Surrogate-model predictions

ML-estimated HSE06 run on AlN, C_N-Cd_Al complex (remark: shallow levels aren't counted) finished: charge-state transition level (+3/+2) referenced to the VBM = 0.84 eV
ML-estimated HSE06 run on cubic In2O3, Ag_In-H_i complex (remark: shallow levels aren't counted) finished: charge-state transition level (0/-1) referenced to the VBM = 1.05 eV
ML-estimated HSE06 run on ZrHfO4 in #7, S_O-Zr_i complex, ordered mixed crystal finished: binding energy E_b for (S_O-Zr_i)^+8 formed from S_O^+4 + Zr_i^+4 (positive if bound) = -1.79 eV
surrogate HSE06 run on 4H-SiC, Sc_Si-Li_i complex (remark: shallow levels aren't counted) finished: charge-state transition level (+1/0) referenced to the VBM = 0.12 eV